Machine-learning estimates, not calculations

Task: estimate the ML-predicted r2SCAN+rVV10 result for chalcopyrite-type ZnSnSb2(101) on zircon TbVO4(100).
Answer: work of separation 0.6 J/m²

Q: What does ML-predicted r2SCAN+rVV10 give for trigonal BaMg2As2(0001) on chalcopyrite AgAlTe2(101)?
A: The work of separation is 0.62 J/m².

Task: estimate the ML-predicted r2SCAN+rVV10 result for B2 SmRh(111) on CsCl-type VTc(110).
Answer: work of separation 3.74 J/m²

Task: estimate the ML-predicted r2SCAN+rVV10 result for P213 CoSi(110) on Im-3m Ra(110).
Answer: work of separation 2 J/m²